Surrogate-model predictions

Task: estimate the ML-r2SCAN+rVV10 result for rhombohedral Sb(0001) on top of rhombohedral MgAl2Se4(0001) (remark: this method failed a lab check: work of separation).
Answer: ideal work of separation (W_sep) 0.22 J/m2

Task: estimate the ML-r2SCAN+rVV10 result for oP10-CrB4(101) on top of B2 TbMg(110).
Answer: ideal work of separation (W_sep) 3.12 J/m2